Compound	Space group	Case	Theory	Median lifetime of heat-carrying phonons [ps]
tetragonal Li₂MgGeSe₄	I4̄2m, #121	T = 300 K	ML-r²SCAN	30.7
cubic BiPSe	P2₁3, #198	T = 300 K	ML-r²SCAN	15.0
cubic K₂NaVCl₆	Fm3̄m, #225	T = 300 K	ML-r²SCAN+U+rVV10	1.44
cubic CdSc₂O₄	Fd3̄m, #227	T = 300 K	ML-r²SCAN	26.5